Calculated results with some random noise added

- hexagonal La2O3, P(i) [+5]: approximate HSE06 (remark: The lowest form's or the saddle's largest moves, in the smaller cell and then in HSE06, add up to over 0.8 Å, so HSE06's value is less sure) migration barrier (within the (0 0 1) plane) 2.51 eV